ML estimates

Task: estimate the ML-r²SCAN result for Y2AgCuO4 (space group R3m) (remark: without LO-TO splitting).
Answer: ω<sub>max</sub>(Γ) 684 cm^-1

Q: What does ML-r2SCAN+U give for monoclinic Mn<sub>2</sub>IrRuF<sub>8</sub> (space group P2<sub>1</sub>/c, #14) (remark: without LO-TO splitting)?
A: The ω<sub>max</sub>(Γ) is 549 cm^-1.

Q: What does ML-r2SCAN+U give for ScW(PO4)3 (space group R-3) (remark: without LO-TO splitting)?
A: The ω<sub>max</sub>(Γ) is 1283 cm^-1.

Q: What does ML-r²SCAN give for Bi2Si2O7 (space group C2/m) (remark: without LO-TO splitting)?
A: The ω<sub>max</sub>(Γ) is 1026 cm^-1.

Q: What does ML-r2SCAN+U give for orthorhombic Na<sub>2</sub>CoGeO<sub>4</sub> (space group Pmn2<sub>1</sub>, #31) (remark: without LO-TO splitting)?
A: The ω<sub>max</sub>(Γ) is 760 cm^-1.

Task: estimate the ML-r2SCAN+rVV10 result for tetragonal Ba<sub>2</sub>SnSb<sub>4</sub>S<sub>10</sub> (space group P4<sub>2</sub>/mbc, #135) (remark: without LO-TO splitting).
Answer: ω<sub>max</sub>(Γ) 373 cm^-1

Task: estimate the ML-r2SCANh result for monoclinic C<sub>12</sub>H<sub>10</sub>Cl<sub>3</sub>NO<sub>3</sub>S (space group P2<sub>1</sub>/m, #11) (remark: without LO-TO splitting).
Answer: ω<sub>max</sub>(Γ) 3231 cm^-1

Q: What does ML-r2SCAN+U give for rhombohedral CaZrZnTeO<sub>7</sub> (space group R-3m, #166) (remark: without LO-TO splitting)?
A: The ω<sub>max</sub>(Γ) is 746 cm^-1.

Task: estimate the ML-r2SCAN+U result for FeMoO4 (space group P21/c) (remark: without LO-TO splitting).
Answer: ω<sub>max</sub>(Γ) 861 cm^-1

Task: estimate the ML-r²SCAN result for NbGaGe (space group P3212) (remark: without LO-TO splitting).
Answer: ω<sub>max</sub>(Γ) 273 cm^-1

Task: estimate the ML-r²SCAN result for orthorhombic Sc<sub>3</sub>BiO<sub>7</sub> (space group Cmcm, #63) (remark: without LO-TO splitting).
Answer: ω<sub>max</sub>(Γ) 748 cm^-1

Q: What does ML-r2SCAN+U give for orthorhombic CsVO(AsO<sub>4</sub>) (space group P2<sub>1</sub>2<sub>1</sub>2<sub>1</sub>, #19) (remark: without LO-TO splitting)?
A: The ω<sub>max</sub>(Γ) is 1004 cm^-1.

Task: estimate the ML-r²SCAN result for CaBiSiS4 (space group P4/nnc) (remark: without LO-TO splitting).
Answer: ω<sub>max</sub>(Γ) 549 cm^-1

Task: estimate the ML-r2SCAN+rVV10 result for Y3Ta2P9 (space group Ama2) (remark: without LO-TO splitting).
Answer: ω<sub>max</sub>(Γ) 440 cm^-1

Task: estimate the ML-r²SCAN result for monoclinic Ba(SeCN)Cl (space group P2<sub>1</sub>/m, #11) (remark: without LO-TO splitting).
Answer: ω<sub>max</sub>(Γ) 2157 cm^-1

Task: estimate the ML-HSEsol result for Ba2NBr (space group I41/amd) (remark: without LO-TO splitting).
Answer: ω<sub>max</sub>(Γ) 338 cm^-1

Q: What does ML-r2SCAN+rVV10 give for Hg3Se2Cl2 (space group I213) (remark: without LO-TO splitting)?
A: The ω<sub>max</sub>(Γ) is 230 cm^-1.

Q: What does ML-r2SCAN+rVV10 give for tetragonal AgCoIn2Te4 (space group I-4) (remark: without LO-TO splitting)?
A: The ω<sub>max</sub>(Γ) is 195 cm^-1.

Q: What does ML-r²SCAN give for monoclinic NaTi<sub>2</sub>AlO<sub>6</sub> (space group P2<sub>1</sub>, #4) (remark: without LO-TO splitting)?
A: The ω<sub>max</sub>(Γ) is 837 cm^-1.

Task: estimate the ML-r²SCAN result for RuAsS (space group P21/c) (remark: without LO-TO splitting).
Answer: ω<sub>max</sub>(Γ) 429 cm^-1

Task: estimate the ML-HSEsol result for monoclinic La<sub>2</sub>GeS<sub>5</sub> (space group P2<sub>1</sub>/c, #14) (remark: without LO-TO splitting).
Answer: ω<sub>max</sub>(Γ) 434 cm^-1

Task: estimate the ML-r2SCAN+rVV10 result for trigonal Mn<sub>12</sub>SiSb<sub>4</sub>PtS<sub>21</sub> (space group P-31m, #162) (remark: without LO-TO splitting).
Answer: ω<sub>max</sub>(Γ) 400 cm^-1

Task: estimate the ML-r²SCAN result for trigonal SrRhF<sub>6</sub> (space group P312, #149) (remark: without LO-TO splitting).
Answer: ω<sub>max</sub>(Γ) 610 cm^-1

Q: What does ML-HSE06 give for monoclinic Na<sub>3</sub>TiPd<sub>2</sub>C<sub>8</sub> (space group Pm, #6) (remark: without LO-TO splitting)?
A: The ω<sub>max</sub>(Γ) is 1998 cm^-1.

Q: What does ML-r²SCAN give for triclinic Ti<sub>3</sub>Sn<sub>2</sub>O<sub>10</sub> (space group P-1, #2) (remark: without LO-TO splitting)?
A: The ω<sub>max</sub>(Γ) is 805 cm^-1.

Task: estimate the ML-r²SCAN result for Nb3Bi(PO4)6 (space group R3) (remark: without LO-TO splitting).
Answer: ω<sub>max</sub>(Γ) 1268 cm^-1

Task: estimate the ML-r²SCAN result for Ag2Sc2HfS6 (space group P-31m) (remark: without LO-TO splitting).
Answer: ω<sub>max</sub>(Γ) 339 cm^-1

Q: What does ML-r2SCAN+U give for tetragonal lutetium pyrogermanate (remark: without LO-TO splitting)?
A: The ω<sub>max</sub>(Γ) is 901 cm^-1.

Task: estimate the ML-r²SCAN result for orthorhombic BaNd<sub>2</sub>Ti<sub>3</sub>O<sub>10</sub> (space group Cmcm, #63) (remark: without LO-TO splitting).
Answer: ω<sub>max</sub>(Γ) 858 cm^-1

Q: What does ML-r2SCAN+U give for trigonal CaRbCoF<sub>6</sub> (space group P-31c, #163) (remark: without LO-TO splitting)?
A: The ω<sub>max</sub>(Γ) is 558 cm^-1.

Task: estimate the ML-HSE06 result for cubic Li<sub>3</sub>LaTi<sub>2</sub>Nb<sub>2</sub>Te<sub>12</sub> (space group Pn-3, #201) (remark: without LO-TO splitting).
Answer: ω<sub>max</sub>(Γ) 303 cm^-1

Task: estimate the ML-r2SCAN+U result for orthorhombic Co<sub>2</sub>CO<sub>4</sub> (space group Imma, #74) (remark: without LO-TO splitting).
Answer: ω<sub>max</sub>(Γ) 1514 cm^-1